Machine-learned estimates follow: all values approximate what the named method would give, and none is a calculation or measurement. Some random noise has been added.

Entry for Bi on B's site next to Si on B's site in BN (F-43m): surrogate HSE06 binding energy E_b (isolated defects minus complex) for neutral pair from neutral constituents = 0.6 eV.
At the surrogate HSE06 level, the E_b for neutral defects (positive if bound) for substitutional Bi on the Al site complexed with Pd at an interstitial site in wurtzite aluminum nitride (P6$_3$mc) is 0.8 eV.
The entry for a H_C-As_Si pair in zinc-blende silicon carbide records the surrogate HSE06 pairing energy (neutral defects, positive if bound) as 2.7 eV.
In this work, the segregation energy per dopant atom for the Fe_i defect sitting between the pentatitanium trisilicide film and the germanium(001) surface (remark: an idealized interface) at the surrogate r2SCAN level is -2.8 eV.
This section concerns H at an interstitial site in the interfacial region of titanium digermanide/germanium(111) (remark: an idealized interface), whose dopant segregation energy (positive if the dopant prefers the semiconductor interior to every interface site) in surrogate r2SCAN is about -0.9 eV.
The table lists the surrogate HSE06 binding energy for neutral defects (isolated defects minus complex) for Ca on Si's site next to interstitial Ru in zinc-blende SiGe (F-43m, an ordered alloy) as 2.59 eV.
Our surrogate r2SCAN estimate of the relaxed separation energy per unit area for rhenium(0001) on zirconia(-111) (baddeleyite type) with 0.95 ML of S between them (remark: not checked against measurements) is about 0.26 J m⁻².
According to surrogate HSE06, the Eb (neutral defects, energy cost of separating the pair) for a N vacancy adjacent to a Cu interstitial defect (V_N–Cuᵢ) in disilicon dinitride oxide (Cmc2₁, no. 36) equals 4.13 eV.
The surrogate HSE06 number for the attachment energy (one extra neutral interstitial joining a neutral cluster, positive if bound) of a single PV defect in diamond cubic elemental silicon (Fd-3m, cubic) with a single Li interstitial attached is about 2.3 eV.
For the segregation energy per atom (most stable interface position minus a position inside the semiconductor) for Zr at an interstitial site at the buried interface of potassium (bcc)-covered silicon(111) (remark: an idealized interface), the surrogate r2SCAN value is -1.59 eV.
